Approximate values from a learned model for materials that may not exist:

SrCrThN4 in P21/m, neutral N vacancy, N-rich
functional: ML-r2SCAN meta-GGA
formation energy: 2.30 eV

YLu$_{2}$ in P6/mmm, no. 191, neutral V$_\text{Y}$ defect, Y-rich conditions
functional: ML-r2SCAN meta-GGA
formation energy: 2.17 eV

CaBa$_{6}$RbGe$_{3}$Te$_{3}$ in R3, no. 146, neutral V$_\text{Te}$ defect, Te-rich conditions
functional: ML-r2SCAN+rVV10
formation energy: 4.44 eV

TiHf4N4 in I4/m, neutral N vacancy, N-rich
functional: ML-r2SCAN meta-GGA
formation energy: 3.84 eV

Al$_{3}$Mn$_{2}$ in P4$_{1}$32, no. 213, neutral V$_\text{Al}$ defect, Al-rich conditions
functional: ML-r2SCAN meta-GGA
formation energy: 1.23 eV

ordered Zr$_{0.5}$Ti$_{1.5}$InN in P3m1, no. 156, neutral V$_\text{Zr}$ defect, Zr-rich conditions
functional: ML-r2SCAN meta-GGA
formation energy: 2.78 eV

Bi$_{2}$Ca$_{2}$O$_{2}$Se$_{3}$ in C2/m, no. 12, neutral V$_\text{O}$ defect, O-rich conditions
functional: ML-r2SCAN meta-GGA
formation energy: 3.89 eV

Pb$_{3}$ZrLi$_{2}$O$_{9}$ in P6$_{3}$/m, no. 176, neutral V$_\text{O}$ defect, O-rich conditions
functional: ML-HSE06 hybrid DFT
formation energy: 1.67 eV

Cu2CdSnTe4 in I-42m, neutral Cu vacancy, Cu-rich
functional: ML-r2SCAN meta-GGA
formation energy: 0.19 eV

SnPb$_{3}$Te$_{4}$ in P4/mmm, no. 123, neutral V$_\text{Te}$ defect, Te-rich conditions
functional: ML-r2SCAN+rVV10
formation energy: 2.28 eV

SrCa5Ge2Se4S4 in Cm, neutral S vacancy, S-rich
functional: ML-r2SCAN+rVV10
formation energy: 4.23 eV

CoCs$_{3}$Cl$_{5}$ in I4/mcm, no. 140, neutral V$_\text{Cl}$ defect, Cl-rich conditions
functional: ML-r2SCAN+U+rVV10
formation energy: 3.69 eV

ZnCuSb in F-43m, no. 216, neutral V$_\text{Sb}$ defect, Sb-rich conditions
functional: ML-r2SCAN+rVV10
formation energy: 1.64 eV

ordered Hf$_{0.5}$Ti$_{0.5}$O$_{2}$ in I4$_{1}$/a, no. 88, neutral V$_\text{Hf}$ defect, Hf-rich conditions
functional: ML-r2SCAN meta-GGA
formation energy: 16.15 eV

W$_{2}$V$_{2}$Ta in R-3m, no. 166, neutral Vac$_\text{W}$ defect, W-rich conditions
functional: ML-r2SCAN meta-GGA
formation energy: 3.69 eV

Zn4Ga2Ni7Ge2Mo in P-31m, neutral Ga vacancy, Ga-rich
functional: ML-r2SCAN meta-GGA
formation energy: 1.42 eV